At the ML-r2SCAN with hybrid band edges level, the 4H-SiC–Sc$_{0.7}$B$_{0.3}$O$_{0.91}$N$_{0.39}$ interface (remark: a learned potential made the glass; this method failed a lab check) shows a conduction-band offset ΔE$_{c}$ (insulator minus the semiconductor) of 0.64 eV.
At the ML-r2SCAN level, paired Er-on-Sc and Sc-on-Er antisites in Er1 Pd5 Sc4 (P4/mmm) (charge: 0) shows a total energy change on exchanging the positions of two nearby atoms of 0.01 eV.
According to ML-HSE06, Ba3NiIrO6 (R-3c) has an estimated band gap of 1.44 eV.
At the ML-r2SCAN level, Fe1 P5 Sb1 Y5 (Pmmm) shows an unscreened plasma frequency of 2.07 eV.
According to ML-r2SCAN+rVV10, VTe$_{2}$/1L BiOCl has an ideal work of separation (unrelaxed) of 0.22 J m⁻².
At the ML-DD-RSH-CAM level, F on Te's site in MoTe2 (P63/mmc) (remark: further charges may be stable) shows a charge-state transition level (0/+1) referenced to the VBM of 0.52 eV.
According to ML-r2SCAN, Al1 Mg2 Rh2 (Imm2) has an unscreened plasma frequency of 4.95 eV.
According to ML-r2SCAN+rVV10, amorphous La$_{2}$O$_{3}$–SiO$_{2}$–B$_{2}$O$_{3}$–Al$_{2}$O$_{3}$ (24.8 mol% La$_{2}$O$_{3}$, 45 mol% SiO$_{2}$, 15.5 mol% B$_{2}$O$_{3}$, 14.7 mol% Al$_{2}$O$_{3}$) (remark: a learned potential made the glass) has a formation energy E$_{f}$ of -3.24 eV atom⁻¹.